Wherever a method is named below, the value is a machine-learned estimate of what it would give, not a calculation or measurement. Some random noise has been added.

The value we adopt for the estimated r2SCAN relaxed work of separation of the Ag(111)/LaScO3(001) (orthorhombic perovskite structure) junction incorporating 7.2 atoms/nm² of O (remark: not checked against measurements) is about 1.1 J/m².
The value we adopt for the estimated r2SCAN separation energy per unit area (after relaxation, impurity kept on the side that minimizes the energy) of Cu(001) on MgB2(10-11) (aluminium diboride structure) with 3.7e14 C atoms per square centimetre trapped beneath the film (remark: not checked against measurements) is 1.8 J/m².
The short answer is that the estimated r2SCAN+rVV10 film-substrate work of separation (including relaxation, with the impurity remaining on the surface where it is more stable) for SiO2(001) (α-cristobalite structure) coated with TiN(001), with P at a coverage of 0.20 ML at the boundary (remark: this method failed a lab check: a work of adhesion's change between two substrates) is 1.3 J/m².
Our estimated r2SCAN estimate of the separation energy per unit area (after relaxation, impurity kept on the side that minimizes the energy) for an interface holding C at an areal density of 2.5 nm^-2 between Ti(0001) and Ti-ended Ti5Si3(10-11) (Mn5Si3 structure) (remark: not checked against measurements) is 4.15 J/m².
Checked the estimated r2SCAN+rVV10 work of separation for Pt(001) in contact with HfSiO4(100) (zircon structure) across an interface containing 13.6 atoms of Cr per square nanometre (remark: this method failed a lab check: a work of adhesion's change between two substrates) and got about 1.48 J/m2.
With estimated r2SCAN, the separation energy per unit area (after relaxation, impurity kept on the side that minimizes the energy) for a layer of Re(0001) on a substrate of Pb-ended PbTiO3(100) (tetragonal perovskite structure) with O at an areal density of 10.7 nm^-2 sandwiched between them (remark: not checked against measurements) is about 0.12 J/m2.
What does estimated r2SCAN give for the work of separation (relaxed, with the impurity staying on whichever surface gives the lower energy) of the Cu(111)-on-baddeleyite-type HfO2(-111) interface carrying F at a coverage of 1/2 ML (remark: not checked against measurements)? 1.36 J/m2.
Next is the CuAu(101)/MoO2(-101) (tugarinovite structure) junction incorporating a sheet density of 1.2e15 Ti atoms per cm² (remark: not checked against measurements), where estimated r2SCAN puts the work of separation after relaxation at 1.7 J/m².
